Properties predicted by machine learning for real and hypothetical materials

When trigonal FePdS4 [P-31m] is calculated with ML-r2SCAN+rVV10, the Im(ε) at 633 nm is 16.1.
We ran ML-r2SCAN, against HSE06's band edges on V on Ge's site in GeSiS4 [I-4] and found that its deepest defect transition level, from the nearer of the VBM and CBM is 1.53 eV.